Estimates for ideal, clean interfaces

Mg2Si(110) covered by CuGaS2(110); ML-predicted r2SCAN+rVV10; work of separation 1.04 J/m²
Sr(001) in contact with TaN(11−20) (ε-TaN structure); ML-predicted r2SCAN+rVV10 (remark: this method has passed no lab check, and failed one on pairs that react); work of separation 1.9 J/m²